Estimates, from a fitted model

ML-estimated lattice constant a [Å]:
Ca₃Ga₂O₁₄Si₄ (space group No. 150) = 9.71
MgZnNiTi₂.₈₅Ge₀.₁₅O₉ (space group No. 148) = 5.133
SrZnSe2 (space group I4/mmm) = 5.768
HfMn₂Ge₂ (space group No. 139) = 4.018
Ca₄Ge₆Sr₆Cl₂O₂₁ (space group No. 176) = 9.33
Sm₃GaPdS₇ (space group No. 173) = 9.53
Y₅Mg₅Al₁₂Fe₄Ga₄.₂Si₁.₈ (space group No. 123) = 8.16
CeSnAu2 (space group Fm-3m) = 6.60
AgHgGaF6 (space group P42/mnm) = 6.68
Li2.02Zn0.91Ge1.04S1.52Se2.48 (space group I-4) = 5.639
NiCrAsO (space group No. 129) = 3.775
Zn₉.₅₆₇Fe₁.₀₆₃Co₂.₃₄ (space group No. 217) = 7.22
MgFe₁₂O₁₉ (space group No. 194) = 5.614
Rb₃InSe₃ (space group No. 198) = 10.97
Mn2.09Ni0.91Sn (space group Fm-3m) = 6.043
Cr₃IrC (space group No. 221) = 3.787